Estimated by a model fitted to DFT

Mo-ended Mo3Si(001)–Ti(0001) interface by ML-predicted r2SCAN+rVV10 (remark: this method has passed no lab check, and failed one on pairs that react) -> ideal work of separation 4.75 J/m^2
ErMg(100) [Pm-3m] with a Ti6O(0001) [P-31c] overlayer by ML-predicted r2SCAN+rVV10 -> ideal work of separation 2.88 J/m^2
NiSi(111)–Ce(111) interface by ML-predicted r2SCAN+rVV10 (remark: this method has passed no lab check, and failed one on pairs that react) -> ideal work of separation 3.21 J/m^2
PdCoO2(01−11)–CuPd(110) interface by ML-predicted r2SCAN+rVV10 (remark: this method has passed no lab check, and failed one on pairs that react) -> ideal work of separation 2.41 J/m^2
TlInTe2(110) [I4/mcm] with an Ag(111) [Fm-3m] overlayer by ML-predicted r2SCAN+rVV10 (remark: this method failed a lab check: work of separation) -> ideal work of separation 1.05 J/m^2
Nb2GaC(0001) [P63/mmc] with an YGe(010) [Cmcm] overlayer by ML-predicted r2SCAN+rVV10 -> ideal work of separation 3.65 J/m^2
TiNiSn(110) [F-43m] with a NdOBr(001) [P4/nmm] overlayer by ML-predicted r2SCAN+rVV10 -> ideal work of separation 0.46 J/m^2
Ti5Si3(10-11) [P63/mcm] with a LaRh2(110) [Fd-3m] overlayer by ML-predicted r2SCAN+rVV10 -> ideal work of separation 4.02 J/m^2
R3m GeTe(11-20) on Pnma GdAlO3(100) by ML-predicted r2SCAN+rVV10 -> ideal work of separation 0.49 J/m^2
Ni3Si(110) [Pm-3m] with an YAg(110) [Pm-3m] overlayer by ML-predicted r2SCAN+rVV10 -> ideal work of separation 4.15 J/m^2
Cu3Au(100) [Pm-3m] with a Nb2AlC(0001) [P63/mmc] overlayer by ML-predicted r2SCAN+rVV10 -> ideal work of separation 4.55 J/m^2
P6/mmm ScB2(11-20) on Pm-3m SrHg(100) by ML-predicted r2SCAN+rVV10 -> ideal work of separation 1.79 J/m^2
HoTe(100) [Fm-3m] with a Cs(110) [Im-3m] overlayer by ML-predicted r2SCAN+rVV10 -> ideal work of separation 0.44 J/m^2
Fddd TiSi2(111) on Fm-3m CaTe(100) by ML-predicted r2SCAN+rVV10 (remark: this method failed a lab check: work of separation) -> ideal work of separation 0.49 J/m^2
Ta3N5(110)–Cd(0001) interface by ML-predicted r2SCAN+rVV10 (remark: this method failed its lab check) -> ideal work of separation 0.79 J/m^2
Fm-3m NiSi2(111) on Fm-3m Ag(100) by ML-predicted r2SCAN+rVV10 -> ideal work of separation 2.02 J/m^2
FeNi3(100) [Pm-3m] with a LaTe(100) [Fm-3m] overlayer by ML-predicted r2SCAN+rVV10 -> ideal work of separation 2.15 J/m^2
FeAl3Si2(001) [Pbcn] with a TbMg(100) [Pm-3m] overlayer by ML-predicted r2SCAN+rVV10 -> ideal work of separation 3.15 J/m^2
Ti(0001) [P63/mmc] with a NiGe(101) [Pnma] overlayer by ML-predicted r2SCAN+rVV10 -> ideal work of separation 4.26 J/m^2
P-6m2 WC(10-10) on P63/mmc Zr(0001) by ML-predicted r2SCAN+rVV10 -> ideal work of separation 5.52 J/m^2
Cmcm ZrSi2(021) on F-43m BN(110) by ML-predicted r2SCAN+rVV10 (remark: this method failed a lab check: work of separation) -> ideal work of separation 1.13 J/m^2
MgCN2(01-12) [R-3m] with a SnS2(0001) [P-3m1] overlayer by ML-predicted r2SCAN+rVV10 -> ideal work of separation 0.34 J/m^2
Pm-3n V3Ge(111) on P-3m1 Pr2O2S(0001) by ML-predicted r2SCAN+rVV10 (remark: this method failed a lab check: work of separation) -> ideal work of separation 2.4 J/m^2
P6/mmm LaCu2(10-11) on P4/mmm TaRu(110) by ML-predicted r2SCAN+rVV10 -> ideal work of separation 3.13 J/m^2
Fm-3m GeTe(100) on I-42d CdSnAs2(100) by ML-predicted r2SCAN+rVV10 -> ideal work of separation 0.51 J/m^2
TiAl(101) [P4/mmm] with a Dy(0001) [P63/mmc] overlayer by ML-predicted r2SCAN+rVV10 -> ideal work of separation 2.74 J/m^2
I41/amd Mo2N(101) on Fm-3m ThGe(100) by ML-predicted r2SCAN+rVV10 -> ideal work of separation 3.7 J/m^2
Th2N2Te(103) [I4/mmm] with an AgGaSe2(101) [I-42d] overlayer by ML-predicted r2SCAN+rVV10 -> ideal work of separation 0.65 J/m^2
Au(111) [Fm-3m] with a Ti3O(0001) [P-31c] overlayer by ML-predicted r2SCAN+rVV10 -> ideal work of separation 4.67 J/m^2
RbSmS2(0001) [R-3m] with a TiSe2(0001) [P-3m1] overlayer by ML-predicted r2SCAN+rVV10 (remark: this method failed a lab check: work of separation) -> ideal work of separation 0.3 J/m^2
ZnTe(110) [F-43m] with a PtSi(100) [Pnma] overlayer by ML-predicted r2SCAN+rVV10 (remark: this method failed a lab check: work of separation) -> ideal work of separation 1.18 J/m^2
ThNi2(10-10) [P6/mmm] with a Sn(110) [I41/amd] overlayer by ML-predicted r2SCAN+rVV10 -> ideal work of separation 3.63 J/m^2